Surrogate-model predictions

estimated r²SCAN+rVV10 predicts that PtGe(011) on a Cu3Sn(001) substrate has an interface separation energy of 1.69 J m-2.

estimated r²SCAN+rVV10 predicts that Pd3Sn(111) on a SnSb2Te4(0001) substrate (remark: this method failed a lab check: work of separation) has an interface separation energy of 1.06 J m-2.

estimated r²SCAN+rVV10 gives MoB(001) on a WS2(0001) substrate (remark: this method failed a lab check: work of separation) an interface separation energy of 0.56 J m-2.

estimated r²SCAN+rVV10 predicts that Ag2GeS3(110) on a BaS3(100) substrate has an interface separation energy of 0.64 J m-2.